Surrogate-model predictions

compound & symmetry & system & theory & remark & result \\
\hline
monoclinic HfO2 & P21/c & Lu on Hf's site next to a vacancy of Hf & ML-predicted HSE06 hybrid DFT & - & pair binding energy (positive means attraction) for (Lu_Hf-V_Hf)⁵⁻ from Lu_Hf⁻ + V_Hf⁴⁻ -0.67 eV \\
4H-silicon carbide & #186 & complex of sodium at an interstitial site and a scandium substitutional on silicon & surrogate HSE06 hybrid DFT & shallow levels aren't counted & donor level (+/0) above Ev 0.13 eV \\
AlN (aluminum nitride) & - & complex of a silicon substitutional on nitrogen and a scandium substitutional on aluminum & ML-estimated HSE06 hybrid DFT & shallow levels aren't counted & triple donor level (3+/2+) above Ev 1.03 eV \\
m-zirconium dioxide & - & complex of a zirconium-site vacancy and a carbon substitutional on oxygen & surrogate HSE06 hybrid DFT & - & pair binding energy (positive means attraction) for (C_O-V_Zr)⁰ from C_O⁴⁺ + V_Zr⁴⁻ 5.59 eV \\
Ge (germanium) & - & complex of tellurium on a lattice site and gold on a lattice site & ML-predicted HSE06 hybrid DFT & - & pair binding energy (positive means attraction) for (Au_Ge-Te_Ge)⁻ from Au_Ge²⁻ + Te_Ge²⁺ + e⁻ 1.66 eV \\
cubic scandia & - & complex of an oxygen-site vacancy and a chlorine substitutional on oxygen & ML-HSE06 hybrid DFT & - & pair binding energy (positive means attraction) for (Cl_O-V_O)²⁻ from Cl_O⁻ + V_O⁻ 0.27 eV \\
α-quartz silica & #154 & complex of a phosphorus substitutional on oxygen and a carbon substitutional on silicon & ML-estimated HSE06 hybrid DFT & - & pair binding energy (positive means attraction) for (C_Si-P_O)³⁺ from C_Si⁺ + P_O²⁺ 3.72 eV \\
GaAs (gallium arsenide) & - & sulfur diffusing interstitially, q = +2 & surrogate HSE06 hybrid DFT & - & migration barrier 1.24 eV \\
beta-silicon nitride & - & complex of sodium at an interstitial site and a nitrogen self-interstitial & estimated HSE06 hybrid DFT & - & pair binding energy (positive means attraction) for neutral defects 4.31 eV \\
GeO₂ (germania) & #136 & vacancy-assisted diffusion of substitutional sulfur on oxygen sites, rutile, q = 0 & ML-predicted r2SCAN meta-GGA & - & migration barrier 3.66 eV \\
Si (silicon) & - & complex of fluorine at an interstitial site and selenium on a lattice site & estimated HSE06 hybrid DFT & - & pair binding energy (positive means attraction) for neutral defects 1.52 eV \\